{"formula": "interface of AlAs0.625P0.375 with Al0.5Ga0.5As0.375Sb0.625 on a (110) In0.1875Al0.5625Ga0.25As substrate", "xc": "ML-HSE06 + SOC", "remark": "this method failed a lab check", "barrier height for electrons going from AlAs0.625P0.375 to Al0.5Ga0.5As0.375Sb0.625 [eV]": 0.19}
{"formula": "HfZr3O", "sg": "Pm-3m", "xc": "ML-hybrid DFT (HSE06)", "estimated band-gap energy [eV]": 0.00}
{"formula": "amorphous Ge0.51Ta0.25La0.24ON0.67", "xc": "ML-DFT (r2SCAN)", "remark": "a learned potential made the glass", "ΔEf [eV atom⁻¹]": -2.00}
{"formula": "NbZr2C3", "sg": "P-3m1, #164", "case": "neutral vacant carbon site (VC), under carbon-rich conditions", "xc": "ML-DFT (r2SCAN)", "E_form [eV]": 0.34}
{"formula": "Au5CuZr3", "sg": "I4mm, #107", "xc": "ML-DFT (r2SCAN)", "formation enthalpy [eV atom⁻¹]": -0.54}
{"formula": "Bi15Ni48Sc", "sg": "Fmm2, #42", "xc": "ML-DFT (r2SCAN)", "estimated band-gap energy [eV]": 0.00}
{"formula": "MoSe2(0001) [P6_3/mmc] covered by KMgH3(100) [Pm-3m]", "xc": "ML-r2SCAN+rVV10", "remark": "this method failed a lab check", "work of separation [J m-2]": 0.28}
{"formula": "1L α-In2Se3 (tetrahedral In down) in contact with Mo(111)", "xc": "ML-r2SCAN+rVV10 with HSE06 band edges", "remark": "this method failed a lab check", "Schottky barrier height for electrons [eV]": 0.39}
{"formula": "CoSn2(110) [I4/mcm] covered by Sc5Si3(10-10) [P6_3/mcm], lattice match 4", "xc": "ML-r2SCAN+rVV10", "remark": "this method failed a lab check", "work of separation [J m-2]": 2.60}
{"formula": "NbLu3O7", "sg": "P2_1, #4", "xc": "ML-DFT (r2SCAN)", "effective mass of electrons [m0]": 3.9}
{"formula": "amorphous B2O3–TiO2 (37 mol% B2O3, 63 mol% TiO2)", "xc": "ML-r2SCAN+rVV10", "remark": "a learned potential made the glass", "density [g cm⁻³]": 2.91}
{"formula": "C8H18S2Te", "sg": "C2/c", "case": "(110) surface", "xc": "ML-r2SCAN+rVV10", "ionization energy [eV]": 4.58}
{"formula": "La2Pd2O5(100) [P4_2/m] grown on SrZn2P2(0001) [P-3m1]", "xc": "ML-r2SCAN+rVV10 with HSE06 band edges", "barrier height for holes going from La2Pd2O5 to SrZn2P2 [eV]": -1.80}
{"formula": "Y2Au on an AlGaSb2(110) substrate", "xc": "ML-DFT (r2SCAN)", "interface energy E_int [J m-2]": -0.71}
{"formula": "Sc5Co6Pd", "sg": "P4/mmm, #123", "xc": "ML-DFT (r2SCAN)", "estimated band-gap energy [eV]": 0.00}
{"formula": "AuCuCs4Si2", "sg": "C2/c, #15", "xc": "ML-hybrid DFT (HSE06)", "estimated band-gap energy [eV]": 0.96}
{"formula": "Zn2CuCe", "sg": "Cmcm, #63", "case": "(010) surface", "xc": "ML-DFT (r2SCAN)", "specific surface energy [J m-2]": 1.15}
{"formula": "TaIrSe4 bilayer", "xc": "ML-r2SCAN+rVV10", "remark": "this method failed a lab check", "work of separation [J m-2]": 0.340}
{"formula": "BaIn2O4", "sg": "P21/m", "case": "Sn on In's site", "xc": "ML-hybrid DFT (HSE06)", "remark": "further charges may be stable", "charge-state transition level (+1/0) referenced to the VBM [eV]": 3.75}
{"formula": "amorphous Si0.51Y0.31Al0.15Zr0.03O1.29N0.32", "xc": "ML-r2SCAN+rVV10", "remark": "a learned potential made the glass", "density [g cm⁻³]": 3.67}
{"formula": "Li2AcAlO4", "sg": "I-42m", "case": "(101) surface", "xc": "ML-DFT (r2SCAN)", "ionization energy [eV]": 4.60}
{"formula": "amorphous P2O5–SiO2–La2O3 (32.3 mol% P2O5, 49.6 mol% SiO2, 18 mol% La2O3)", "xc": "ML-r2SCAN with HSE06's shift", "remark": "a learned potential made the glass; this method failed a lab check", "estimated Tauc gap [eV]": 6.81}
{"formula": "Al4GeSe3S", "sg": "P1, #1", "case": "(100) surface", "xc": "ML-r2SCAN+rVV10", "ionization energy [eV]": 5.68}
{"formula": "interface of YGa0.25Sc0.75O3 with K0.5Na0.5Ta0.25Nb0.75O3 on a (001) SrTiO3 substrate", "xc": "an ML model of a dielectric-dependent hybrid + SOC", "remark": "this method failed a lab check", "barrier height for holes going from YGa0.25Sc0.75O3 to K0.5Na0.5Ta0.25Nb0.75O3 [eV]": -0.05}
{"formula": "AgPt/HfO2 gate stack", "xc": "ML-DFT (r2SCAN)", "remark": "a learned potential made the glass; this method failed a lab check", "effective work function [eV]": 4.41}
{"formula": "La6InSb", "sg": "P4/mmm", "xc": "ML-DFT (r2SCAN)", "shear modulus G [GPa]": 22.2}
{"formula": "NiPuGdO4", "sg": "C2/c, #15", "xc": "ML-r2SCAN+U+rVV10", "bulk modulus B [GPa]": 151}
{"formula": "CuCrO2(1-102) [R-3m] covered by CdSe(110) [F-43m], lattice match 2", "xc": "ML-r2SCAN+rVV10", "remark": "this method failed a lab check", "work of separation [J m-2]": 0.66}
{"formula": "SnTi3", "sg": "P6_3/mmc, #194", "case": "(0001) surface", "xc": "ML-DFT (r2SCAN)", "work function [eV]": 4.27}
{"formula": "FeMnSi", "sg": "Pnma, #62", "case": "(102) surface", "xc": "ML-DFT (r2SCAN)", "specific surface energy [J m-2]": 2.08}
{"formula": "amorphous Al0.55Si0.45O0.66N0.71", "xc": "ML-r2SCAN+rVV10", "remark": "a learned potential made the glass", "elastic modulus [GPa]": 189}
{"formula": "ZnMg3O4", "sg": "P4/mmm, #123", "xc": "ML-DFT (r2SCAN)", "formation enthalpy [eV atom⁻¹]": -2.61}